Surrogate-model predictions

At the surrogate r2SCAN+rVV10 level, Pm-3m Cu3Au(110) on I-42d AgInTe2(110) (remark: this method failed a lab check: work of separation) shows a work of interfacial separation of 1.49 J m⁻². At the surrogate r2SCAN+rVV10 level, P63/mmc MoSe2(0001) on P-3m1 SrMg2As2(0001) shows a work of interfacial separation of 0.43 J m⁻². At the surrogate r2SCAN+rVV10 level, a TaN(11-20) [P-62m]/orthorhombic MgB4(101) junction (remark: this method failed a lab check: work of separation) shows a work of interfacial separation of 2.29 J m⁻². According to surrogate r2SCAN+rVV10, P63/mcm Y5Ge3(10-10) on P63/mcm Y5Si3(10-10) has a work of interfacial separation of 3.18 J m⁻². According to surrogate r2SCAN+rVV10, an orthorhombic MoGe2(100)/CrB-type TaB(111) junction has a work of interfacial separation of 3.23 J m⁻². According to surrogate r2SCAN+rVV10, a hexagonal AuSn(0001)/cubic CaTe(100) junction (remark: this method failed a lab check: work of separation) has a work of interfacial separation of 0.89 J m⁻². At the surrogate r2SCAN+rVV10 level, an orthorhombic Ti6Ge5(011)/anti-ThCr2Si2-type Gd2BiO2(103) junction shows a work of interfacial separation of 2.2 J m⁻². According to surrogate r2SCAN+rVV10, P31c Ge3N4(10-10) on P21/c Ca3WO6(10-1) has a work of interfacial separation of 2.42 J m⁻².